* Nb3Au on diamond(001): ML-r²SCAN with HSE06 band edges (remark: this method failed a lab check) hole barrier 1.36 eV
* pentatungsten trisilicide–AlGaN₂(0001) interface: ML-r²SCAN with HSE06 band edges (remark: this method failed a lab check) hole barrier 2.57 eV
* TiIr₃–α-Ga₂O₃(0001) interface: ML-r²SCAN with HSE06 band edges (remark: this method failed a lab check) hole barrier 3.90 eV
* dinickel phosphide–α-Ga₂O₃(0001) interface: ML-r²SCAN with HSE06 band edges (remark: this method failed a lab check) hole barrier 3.31 eV
* molybdenum mononitride–AlGaAs₂(001) interface: ML-r²SCAN with HSE06 band edges (remark: this method failed a lab check) hole barrier 0.71 eV
* tungsten carbide–gallium arsenide (100) interface: ML-r²SCAN with HSE06 band edges (remark: this method failed a lab check) hole barrier 0.68 eV
* Ti₃Cu₄–AlGaN₂(0001̄) interface: ML-r²SCAN with HSE06 band edges (remark: this method failed a lab check) hole barrier 2.83 eV
* ScZn₁₂–AlGaN₂(0001) interface: ML-r²SCAN with HSE06 band edges (remark: this method failed a lab check) hole barrier 2.45 eV
* pentaniobium trisilicide–germanium(100) interface: ML-r²SCAN with HSE06 band edges (remark: this method failed a lab check) hole barrier 0.12 eV
* Mo5Si3 on ZnO(10-10): ML-r²SCAN with HSE06 band edges (remark: this method failed a lab check) hole barrier 2.60 eV
* TaCr₂–InAlP₂(110) interface: ML-r²SCAN with HSE06 band edges (remark: this method failed a lab check) hole barrier 1.28 eV
* RhSn on N-terminated diamond(001): ML-r²SCAN with HSE06 band edges (remark: this method failed a lab check) hole barrier 1.86 eV
* dihafnium silicide–H-terminated diamond(100) interface: ML-r²SCAN with HSE06 band edges (remark: this method failed a lab check) hole barrier 0.66 eV
* Ti2Ga on GaP(110): ML-r²SCAN with HSE06 band edges (remark: this method failed a lab check) hole barrier 1.17 eV
* ScRh3 on CdSe(10-10): ML-r²SCAN with HSE06 band edges (remark: this method failed a lab check) hole barrier 1.67 eV
* Au₃Zn–c-BN(001) interface: ML-r²SCAN with HSE06 band edges (remark: this method failed a lab check) hole barrier 2.67 eV
* TaC on ZnO(000-1): ML-r²SCAN with HSE06 band edges (remark: this method failed a lab check) hole barrier 2.57 eV
* Ta₂AlC–zinc oxide (101̄0) interface: ML-r²SCAN with HSE06 band edges (remark: this method failed a lab check) hole barrier 2.69 eV
* NbRh3 on Ge(001): ML-r²SCAN with HSE06 band edges (remark: this method failed a lab check) hole barrier 0.05 eV
* YAg–aluminum arsenide (001) interface: ML-r²SCAN with HSE06 band edges (remark: this method failed a lab check) hole barrier 1.61 eV
* Nb₃Au₂–AlGaAs₂(001) interface: ML-r²SCAN with HSE06 band edges (remark: this method failed a lab check) hole barrier 0.85 eV
* rhodium–aluminum nitride (0001) interface: ML-r²SCAN with HSE06 band edges (remark: this method failed a lab check) hole barrier 2.23 eV
* TaB2 on Si(111), with segregated P: ML-r²SCAN with HSE06 band edges (remark: this method failed a lab check) hole barrier 0.78 eV
* RhGa on CdTe(001): ML-r²SCAN with HSE06 band edges (remark: this method failed a lab check) hole barrier 0.83 eV
* molybdenum sesquisulfide–boron arsenide (001) interface: ML-r²SCAN with HSE06 band edges (remark: this method failed a lab check) hole barrier 0.51 eV
* MgRh–aluminum nitride (101̄0) interface: ML-r²SCAN with HSE06 band edges (remark: this method failed a lab check) hole barrier 2.60 eV
* palladium silicide–β-Ga₂O₃(010) interface: ML-r²SCAN with HSE06 band edges (remark: this method failed a lab check) hole barrier 3.47 eV
* molybdenum mononitride–3C-SiC(100) interface: ML-r²SCAN with HSE06 band edges (remark: this method failed a lab check) hole barrier 1.88 eV
* Pt3Sn on ZnO(000-1): ML-r²SCAN with HSE06 band edges (remark: this method failed a lab check) hole barrier 2.17 eV
* erbium monosulfide–c-BN(001) interface: ML-r²SCAN with HSE06 band edges (remark: this method failed a lab check; 4f levels left out) hole barrier 2.69 eV
* ZrW2 on ZnS(001): ML-r²SCAN with HSE06 band edges (remark: this method failed a lab check) hole barrier 2.38 eV
* Ti₂Ga–indium arsenide (100) interface: ML-r²SCAN with HSE06 band edges (remark: this method failed a lab check) hole barrier 0.66 eV